| Crystal | Symmetry | System | Functional | Remark | Result |
|---|---|---|---|---|---|
| crystalline W3MoN4 on amorphous HfO2 | - | - | ML-DFT-r2SCAN | a learned potential made the glass; this method failed a lab check | effective work function (EWF) 4.78 eV |
| Hg3ZnS4 | I-42m, no. 121 | (001)-oriented surface | ML-r2SCAN+rVV10 | - | ionization potential 5.77 eV |
| Tl2Ag2PdTe3 | P-4m2, no. 115 | - | ML-DFT-r2SCAN | - | predicted bandgap 0.00 eV |
| amorphous Al62Sc38 oxide | - | - | ML-r2SCAN with HSE06's shift | a learned potential made the glass; this method failed a lab check | predicted optical band gap Eg from the Tauc plot 5.80 eV |
| Sc2Co4SiGe | Cmcm, no. 63 | neutral V_Co defect, Co-rich | ML-DFT-r2SCAN | - | formation energy 0.81 eV |
| HfKH3 | Pnma | - | ML-DFT-r2SCAN | - | shear modulus G 25.9 GPa |
| amorphous Si65Ti19P16 oxide | - | - | ML-r2SCAN+rVV10 | a learned potential made the glass | Young modulus 61 GPa |
| Ca3Hf on amorphous HfSiO4 | - | - | ML-DFT-r2SCAN | a learned potential made the glass; this method failed a lab check | effective work function (EWF) 3.66 eV |
| Zr4CoP | P4/mcc, no. 124 | - | ML-DFT-r2SCAN | - | compression modulus 129 GPa |
| amorphous La0.9Si0.1N1.03/Si insulator-semiconductor interface | - | - | ML-r2SCAN with hybrid band edges | a learned potential made the glass; this method failed a lab check | electron tunneling barrier 0.45 eV |
| a-La0.5Nb0.28Zr0.14Si0.08O1.89 | - | - | ML-r2SCAN with HSE06's shift | a learned potential made the glass; this method failed a lab check | predicted optical band gap Eg from the Tauc plot 4.73 eV |
| Rb3NaTh2S6 | C2/m, no. 12 | - | ML-r2SCAN+rVV10 | - | compression modulus 37.1 GPa |